Ga4Se3O3 (space group No. 152) (at T = 300 K) was studied in ML-r2SCAN, where its isotopically pure lattice thermal conductivity equals 4 W/(m K).
CsRbCuAs (space group No. 31) was studied in ML-r2SCAN, where its mean lattice thermal conductivity with one isotope of each element at 300 K by the Boltzmann equation in r2SCAN equals 0.5 W/(m K).
Within ML-r2SCAN+rVV10, Be3SeS2 (space group No. 164) (temperature: 300) is found to have a mean lattice thermal conductivity with one isotope of each element at 300 K by the Boltzmann equation in r2SCAN of 36 W/(m K).
Within ML-r2SCAN, Ca2AlNbO6 (space group Fm-3m) (at 300 K) is found to have an isotopically pure lattice thermal conductivity of 6 W/(m K).
Within ML-r2SCAN, CuAuO2 (space group P21/c) (at 300 K) is found to have an isotopically pure lattice thermal conductivity of 13 W/(m K).
Within ML-r2SCAN, C28H29NO5 (space group No. 1) is found to have a mean lattice thermal conductivity with one isotope of each element at 300 K by the Boltzmann equation in r2SCAN of 1.2 W/(m K).
SnN2Cl2O12 (space group P-1) (at 300 K) was studied in ML-r2SCAN+rVV10, where its isotopically pure lattice thermal conductivity equals 1.1 W/(m K).
Pb3Sb4O9 (space group R3c) was studied in ML-r2SCAN, where its mean lattice thermal conductivity with one isotope of each element at 300 K by the Boltzmann equation in r2SCAN equals 0.6 W/(m K).